Estimated by a model fitted to DFT

{"compound": "Fdd2 Y₃Ge₅(001) with a Cmcm YGe(111) overlayer", "method": "ML-r2SCAN+rVV10", "work of separation per unit area [J/m²]": 1.79}
{"compound": "P63/mmc Ti(0001) on R-3m RbLaS2(0001)", "method": "ML-r2SCAN+rVV10", "remark": "this method failed a lab check: work of separation", "work of separation per unit area [J/m²]": 0.28}
{"compound": "I4/m Ti₅Te₄(100) with an Imm2 Cu₂GeTe₃(010) overlayer", "method": "ML-r2SCAN+rVV10", "work of separation per unit area [J/m²]": 0.44}
{"compound": "P63/mmc Ti3Al(20-21) on P63/mmc Cd(0001)", "method": "ML-r2SCAN+rVV10", "work of separation per unit area [J/m²]": 2.41}